Approximate values: calculated results with some random noise added.

For the LaxBi1−xScO3 (x = 0.5)–BaTixGe1−xO3 (x = 0.25) heterointerface on a (001) BaTi0.25Ge0.75O3 substrate, the hole barrier from the first layer into the second expected from approximate dielectric-dependent hybrid + SOC is 1.22 eV.
For the InGaP2 (110)/ZrW2 interface (remark: this method failed its lab check), we find the approximate r2SCAN with HSE06 band edges electron barrier to be about 0.45 eV.
Applied to In migration by the interstitial mechanism in ZnO (P63mc, wurtzite, charge +3) (remark: r2SCAN's barrier changed by +0.34 eV from the smaller supercell to the larger, so it may not be converged in the cell's size), approximate r2SCAN gives the upper bound on the migration barrier (in all three dimensions) as about 1.32 eV.
The entry for Cu hopping between interstitial positions in polar orthorhombic hafnium oxide (Pca21, 2+ charge state, unpaired electrons: 1) records the approximate r2SCAN upper bound on the migration barrier (within the (0 1 0) plane) as 1.75 eV.
Our approximate r2SCAN estimate of the energy relative to the main interface site (in place of Si, in the sixth atomic layer of Si) for Sb in place of Ge or Si at the interface of Ge on Si(111) (1.95×10¹⁴ per cm²) is about 0.0 eV.
[approximate HSE06] The transition level above valence band (-4/-5) for the N_O–Ta_Hf center in hafnium oxide (Pca21) (remark: some electrons of N_O–Ta_Hf(-4) may be the host's own; some electrons of N_O–Ta_Hf(-5) may be the host's own; N_O–Ta_Hf(-5) may not be converged) is about 6.1 eV.
For the transition level above valence band (-1/-2) for Li on Zn's site next to interstitial F in InGaZnO4 (P2/m, an ordered alloy) (remark: Li_Zn–F_i can rearrange into a lower defect), the approximate r2SCAN value is about 0.74 eV.
For reference, the approximate r2SCAN+rVV10 with HSE06 band edges valence offset (film less substrate) for the orthorhombic GdScO3 (001)/cubic KZnF3 (110) heterojunction (remark: 4f levels left out) is 1.88 eV.
